Estimates, from a fitted model

Columns: ML-estimated band gap [eV]; ML-estimated formation enthalpy [eV/atom]; ML-estimated melting point [K]
Tl₂AlInTe₄: 1.05, -0.46, 1053
ZnNb₂S₆: 1.16, -1.00, 1368
TaCoS₄: 0.74, -0.83, 1429
DySb₀.₀₃V₀.₉₇O₄: 3.67, -3.17, 2057
GaSe₀.₂S₀.₈: 2.48, -1.02, 1254
Sr2CrO5: 1.80, -2.67, 1456
TlYS₂: 2.08, -1.69, 1578
Ga₀.₃₉In₀.₆₁Sb₂Te₄: 0.43, -0.22, 780